Estimates, from a fitted model

For each compound: ML-estimated thermal conductivity [W/m·K]; ML-estimated modulus of compression [GPa]; ML-estimated enthalpy of formation from the elements [eV/atom]
SrAsH3S4 (P21/c): 1.23 23.6 -0.70
In0.91B0.09N: 18.9 143 -0.13
Cd0.84Mn0.16Te (F-43m): 1.75 40.1 -0.50
Zr2GaHO6: 3.55 172 -2.97
Si0.97Sn0.03: 39.6 92 -0.03
Ag0.05Pt1.881P0.019Se2.9: 2.25 68 -0.31
ZnHgTe2: 1.36 43.8 -0.36
hexagonal ReBr3 (#193): 1.35 11.0 -0.52
EuIn2Se2O2: 1.79 58 -1.77
Cd0.94Mg0.06Te (Fm-3m): 1.80 41.4 -0.51
Nd3SbO7: 1.75 149 -3.20
Pr11Ga9O30: 4.97 173 -3.12
PrMoP: 10.0 112 -0.96
Sc0.16Yb1.84Si2O7: 4.29 151 -3.49
Ge0.04Sn3.968P2.92: 16.8 50 -0.12
LiAgS: 1.16 54 -0.78